According to ML-r2SCAN+rVV10 with HSE06 band edges, the C2/c Ta₂O₅(110)/P6₃mc CdSe(10-10) heterojunction has a valence offset (film less substrate) of -1.86 eV.
According to ML-r2SCAN+rVV10, La₁₀H₁₀CuBr₆O₆ (P-1) has an electron effective mass of 4.1 m_e.
According to an ML model of a dielectric-dependent hybrid + spin-orbit coupling, the β-(InₓGa₁₋ₓ)₂O₃ (x = 0.25)/β-AlₓIn₁₋ₓGaO₃ (x = 0.75) heterojunction on β-Al₁.₅In₀.₅O₃(−201) (remark: this method failed a lab check) has a hole barrier from the first layer into the second of 0.27 eV.
At the ML-r2SCAN level, CoNi on top of a-ZrO₂ (remark: a learned potential made the glass; this method failed a lab check) shows an effective work function of 4.39 eV.
According to ML-HSE06, a (110)-oriented Ga₂BiVO₆ surface (C2/c) (from the bulk band edges) has an ionization potential of 5.94 eV.
At the ML-r2SCAN+rVV10 level, Cmcm ZrSi₂(021) with a P6₃mc GaN(11-20) overlayer (remark: this method failed a lab check) shows a work of separation of 2.02 J/m².
According to ML-r2SCAN, Zr10CuNiSb4 (P3m1) (remark: without LO-TO splitting) has a highest zone-center phonon of 250 cm-1.
At the ML-r2SCAN+rVV10 level, a neutral Te monovacancy (VTe) in BaSrMgTe₃ (Pnma) (Te-rich) shows a formation energy of 3.79 eV.
According to ML-r2SCAN, amorphous SiO₂/HfO₂ with a mixed-oxide dipole layer (75% Ho, 25% Ta) (remark: a learned potential made the glass; this method failed a lab check; the HfO2 is largely crystalline) has a threshold shift of -0.235 V.
According to ML-r2SCAN+rVV10 with HSE06 band edges, Pm-3m HfRu(100) on P21/c PrCuS2(001) (remark: this method failed a lab check; 4f levels left out) has an electron barrier of 0.72 eV.
At the ML-r2SCAN level, Mg₃Cd₃W₂Se₇S₃ (P1) shows an estimated band gap of 0.79 eV.
According to ML-r2SCAN, BaMgSn (Pnma) (remark: without LO-TO splitting) has a highest zone-center phonon of 217 cm-1.